## Np₄GeSe₃ [P31m]
ML-r²SCAN results
reflectance (550 nm): 32.3 %

## Sn₂AgIr₉ [P4/mmm]
ML-r²SCAN results
reflectance (550 nm): 65.4 %

## Ir2GaS [Cmcm]
ML-r²SCAN results
reflectance (550 nm): 46.2 %

## GeCu4Zn2Si [P4/mmm]
ML-r²SCAN results
reflectance (550 nm): 65.3 %

## ZnPtMg [P4̄m2]
ML-r²SCAN results
reflectance (550 nm): 69.1 %

## NbMn2Rh3 [Cmmm]
ML-r²SCAN results
reflectance (550 nm): 56.6 %

## Zn₃CuCa₂Ge₄ [P4̄m2]
ML-r²SCAN results
reflectance (550 nm): 47.2 %

## AlSnZr₄Sb₂ [Cm]
ML-r²SCAN results
reflectance (550 nm): 46.9 %